crystal  symmetry  method  electron DOS mass m_de [m_e]
Cd2Al6Ra2O13  I-4  ML-r2SCAN+rVV10  0.40
YAl3(LaO3)4  I41/a  ML-r2SCAN  1.75
Bi3LaAs3PF24  Fmmm  ML-r2SCAN  1.93
Pa2CaSr2BaO9  P1  ML-r2SCAN  21.2